{"formula": "La₃Co₅Pt₁₀", "sg": "No. 194", "case": "(101̄0) surface", "xc": "ML-DFT-r2SCAN", "electron work function [eV]": 3.7}
{"formula": "amorphous Cu91Ti9 oxide", "xc": "ML-r2SCAN+rVV10", "remark": "a learned potential made the glass", "ρ [g/cm3]": 5.5}